# Properties predicted by machine learning (not first-principles results)

ML-r²SCAN+rVV10 gives Tl2TeBr2Cl4 (space group I4/m) an in-plane (ab) hole effective mass of 2.2 m_e. ML-r²SCAN+U gives trigonal Ga$_4$Cr$_2$Se$_9$ (space group P-3, no. 147) an in-plane (ab) hole effective mass of 1.7 m_e. ML-r²SCAN+U+rVV10 predicts that rhombohedral Mg$_3$GeBr$_8$ (space group R-3m, no. 166) has an in-plane (ab) hole effective mass of 1.7 m_e. ML-r²SCAN+rVV10 predicts that CsSbTe2 (space group R-3m) has an in-plane (ab) hole effective mass of 0.8 m_e. ML-DFT (r2SCAN) gives trigonal BaCa$_2$MgSi$_2$O$_8$ (space group P-3m1, no. 164) an in-plane (ab) hole effective mass of 5 m_e. ML-r²SCAN+rVV10 predicts that tetragonal Al$_2$SSe$_2$ (space group I4$_1$md, no. 109) has an in-plane (ab) hole effective mass of 1.2 m_e. ML-r²SCAN+U+rVV10 predicts that tetragonal HfTl$_3$InI$_6$ (space group P4$_1$2$_1$2, no. 92) has an in-plane (ab) hole effective mass of 1.2 m_e. ML-r²SCAN+rVV10 predicts that tetragonal Rb$_4$PtSe (space group P4/mmm, no. 123) has an in-plane (ab) hole effective mass of 13 m_e. ML-DFT (r2SCAN) gives tetragonal NaLiPdF$_6$ (space group P4$_2$nm, no. 102) an in-plane (ab) hole effective mass of 8 m_e. ML-DFT (r2SCAN) gives rhombohedral Rb$_2$AuNp$_3$O$_{12}$ (space group R-3m, no. 166) an in-plane (ab) hole effective mass of 8 m_e. ML-DFT (r2SCAN) predicts that rhombohedral CaZr(SeO$_4$)$_3$ (space group R3c, no. 161) has an in-plane (ab) hole effective mass of 15 m_e. ML-r²SCAN+rVV10 gives rhombohedral Cu$_2$HfBr$_6$ (space group R-3, no. 148) an in-plane (ab) hole effective mass of 2.4 m_e. ML-r²SCAN+rVV10 predicts that rhombohedral Cs$_3$AuAs$_2$ (space group R-3c, no. 167) has an in-plane (ab) hole effective mass of 2.1 m_e. ML-r²SCAN+rVV10 predicts that rhombohedral RbHoS$_2$ (space group R-3m, no. 166) has an in-plane (ab) hole effective mass of 0.6 m_e. ML-DFT (r2SCAN) gives rhombohedral Sm$_6$MoO$_{12}$ (space group R-3, no. 148) an in-plane (ab) hole effective mass of 4 m_e. ML-r²SCAN+rVV10 predicts that Rb2LiBiBr6 (space group R3) has an in-plane (ab) hole effective mass of 3 m_e. ML-r²SCAN+rVV10 predicts that In7Cs10 (space group R32) has an in-plane (ab) hole effective mass of 5 m_e. ML-r²SCAN+rVV10 predicts that rhombohedral TaFS$_2$ (space group R3m, no. 160) has an in-plane (ab) hole effective mass of 1.4 m_e. ML-r²SCAN+rVV10 gives Ca4Sb2O (space group I4/mmm) an in-plane (ab) hole effective mass of 0.4 m_e. ML-r²SCAN+rVV10 predicts that tetragonal Rb$_5$Na$_7$LaBi$_3$Br$_{24}$ (space group P4$_2$/mcm, no. 132) has an in-plane (ab) hole effective mass of 5 m_e. ML-r²SCAN+rVV10 gives tetragonal MgAl$_2$Se$_4$ (space group P-42m, no. 111) an in-plane (ab) hole effective mass of 1.0 m_e. ML-DFT (r2SCAN) gives rhombohedral NaGe$_2$(AsO$_4$)$_3$ (space group R-3c, no. 167) an in-plane (ab) hole effective mass of 2.5 m_e. ML-r²SCAN+U predicts that rhombohedral ScBiCr$_2$O$_6$ (space group R3, no. 146) has an in-plane (ab) hole effective mass of 4 m_e. ML-r²SCAN+rVV10 gives GdHI2 (space group P63/mmc) an in-plane (ab) hole effective mass of 1.2 m_e. ML-r²SCAN+rVV10 predicts that Fr2AsBr4 (space group I4/mmm) has an in-plane (ab) hole effective mass of 0.4 m_e. ML-r²SCAN+rVV10 gives Ba3Al3P5 (space group R-3c) an in-plane (ab) hole effective mass of 2.2 m_e. ML-DFT (r2SCAN) predicts that trigonal SrRhF$_6$ (space group P312, no. 149) has an in-plane (ab) hole effective mass of 15 m_e. ML-DFT (r2SCAN) gives tetragonal Rb$_2$Ba$_4$SiH$_6$O$_7$ (space group I-42m, no. 121) an in-plane (ab) hole effective mass of 4 m_e. ML-r²SCAN+rVV10 predicts that tetragonal CsSr$_2$F$_5$ (space group I4/mmm, no. 139) has an in-plane (ab) hole effective mass of 6 m_e. ML-DFT (r2SCAN) predicts that trigonal TbAgS$_2$ (space group P3m1, no. 156) has an in-plane (ab) hole effective mass of 0.9 m_e. ML-DFT (r2SCAN) predicts that HfGe2W3O15 (space group I-4) has an in-plane (ab) hole effective mass of 9 m_e. ML-DFT (r2SCAN) predicts that hexagonal Na$_6$NiS$_4$ (space group P6$_3$mc, no. 186) has an in-plane (ab) hole effective mass of 12 m_e.